Machine-learning estimates, not calculations

With ML-r²SCAN+rVV10, we obtain for P-6m2 MoC(11-20) on R-3m RbLuO2(0001) (remark: this method failed a lab check: work of separation) a work of separation W_sep of 0.46 J m⁻². Calculations on hafnium(0001)/lanthanum aluminate (10−14) (rhombohedral perovskite structure) with ML-r²SCAN+rVV10 (remark: this method failed a lab check: a work of adhesion's change between two substrates) yield a work of separation W_sep of 2.4 J m⁻². With ML-r²SCAN+rVV10, we obtain for scandium(0001)/calcium fluoride (110) (fluorite structure) (remark: this method failed a lab check: a work of adhesion's change between two substrates) a work of separation W_sep of 1.02 J m⁻². With ML-r²SCAN+rVV10, we obtain for Cmcm Sr2Ta2O7(010) on Pnma NdGaO3(100) a work of separation W_sep of 1.29 J m⁻².